Values estimated by a neural network (not simulated directly):

We ran ML-HSE06 on Te vacancy in Ca5SeTe4 in C2/m (remark: further charges may be stable) and found that its (+1/0) defect level above the top of the valence band is 1.97 eV. We ran ML-r²SCAN with HSE06 band edges on Pb vacancy in NdTePPbO8 in P1 (remark: further charges may be stable; 4f levels left out) and found that its (+1/0) defect level above the top of the valence band is 0.90 eV. We ran ML-r²SCAN with HSE06 band edges on Li on Mg's site in MgO in Fm-3m (remark: further charges may be stable) and found that its (+1/0) defect level above the top of the valence band is 0.30 eV. When Cl vacancy in FrAsCl6 in C2/c is calculated with ML-r²SCAN+rVV10 with HSE06 band edges (remark: further charges may be stable), the (+1/0) defect level above the top of the valence band is 1.49 eV. We ran ML-HSE06 on Ni on Sr's site in Sr7GeN6 in Pbcn (remark: further charges may be stable) and found that its (+1/0) defect level above the top of the valence band is 0.54 eV. When N on S's site in ZnS in F-43m is calculated with ML-r²SCAN with HSE06 band edges (remark: further charges may be stable), the (+1/0) defect level above the top of the valence band is 0.21 eV. When interstitial P in SmPO4 in P21/c is calculated with ML-r²SCAN with HSE06 band edges (remark: further charges may be stable; 4f levels left out), the (+1/0) defect level above the top of the valence band is 4.48 eV. We ran ML-HSE06 on N incorporated on the C sublattice (N_C) in cubic Sc₄C₃ in I4̄3d (remark: further charges may be stable) and found that its (+1/0) defect level above the top of the valence band is 0.99 eV. We ran ML-HSE06 on interstitial Na in Na14Zn2O9 in P-1 (remark: further charges may be stable) and found that its (+1/0) defect level above the top of the valence band is 3.06 eV. We ran ML-HSE06 on F vacancy in LaB2O4F in Pbca (remark: further charges may be stable) and found that its (+1/0) defect level above the top of the valence band is 5.40 eV. We ran ML-HSE06 on a Se antisite on the Cd site (Se_Cd) in monoclinic MgCd₂Se₂S in Cc (remark: further charges may be stable) and found that its (+1/0) defect level above the top of the valence band is 0.74 eV. When an Y antisite on the Se site (Y_Se) in hexagonal RbYSe₂ in P6₃/mmc is calculated with ML-DD-RSH-CAM (remark: further charges may be stable), the (+1/0) defect level above the top of the valence band is 2.63 eV.